# Surrogate-model predictions for real and hypothetical materials (not simulated directly)

At the ML-DFT-r2SCAN level, amorphous Sn19Ge32Se49 (remark: a learned potential made the glass) shows a dielectric constant κ (static) of 27.1.

At the ML-r2SCAN+rVV10 level, amorphous (La2O3)0.25(SiO2)0.312(ZrO2)0.312(MgO)0.125 (remark: a learned potential made the glass) shows an elastic modulus (E) of 93 GPa.

According to ML-r2SCAN+rVV10, SrGa2I6 (R3) has an E_f of -0.99 eV atom⁻¹.

At the ML-r2SCAN with HSE06's shift level, amorphous (SiO2)0.683(Al2O3)0.198(GeO2)0.12 (remark: a learned potential made the glass; this method failed a lab check) shows a predicted optical band gap (Tauc) of 5.67 eV.

According to ML-r2SCAN+rVV10 with HSE06 band edges, a film of cubic CdSe (110) on CdGeAs2 (100) has a VBM of CdSe relative to CdGeAs2 of -0.89 eV.

According to ML-DFT-HSE06, the point defect V_N in Si3N4 (P63/m) (remark: further charges may be stable) has an acceptor ionization energy (0/-1) of 3.40 eV.

According to ML-DFT-r2SCAN, Lu3HfN4 (Pm-3m) has an elastic shear modulus of 174 GPa.

According to ML-r2SCANh, Ba6MoWO12 (P-1) has an electronic dielectric constant of 4.14.

At the ML-r2SCAN+U level, CuHf(BO3)2 (Pmm2) shows a predicted band gap of 2.16 eV.

According to ML-DFT-r2SCAN, BaH2SiAs4S14 (P-1) has an effective mass of holes of 3.3 m_e.

At the ML-r2SCAN+rVV10 level, non-crystalline Zn–Ti–O–N (43.1 at.% Zn, 8.8 at.% Ti, 22.6 at.% O and 25.5 at.% N) (remark: a learned potential made the glass) shows a formation energy per atom of -1.14 eV atom⁻¹.

At the ML-r2SCAN+rVV10 level, Ca2AlO4 (I4/mmm) shows a bulk elastic modulus of 148 GPa.

At the ML-DFT-HSE06 level, InGaF6 (Fm-3m) shows a predicted band gap of 6.70 eV.

At the ML-r2SCAN+rVV10 level, Hf3Si (110) (P42/n) shows an E_surf of 2.24 J/m².

At the ML-DFT-r2SCAN level, Sb in Ta at 400 K shows a GB segregation free energy of -0.76 eV.

According to ML-DFT-r2SCAN, La3GdGa8 (P-3) has a predicted band gap of 0.00 eV.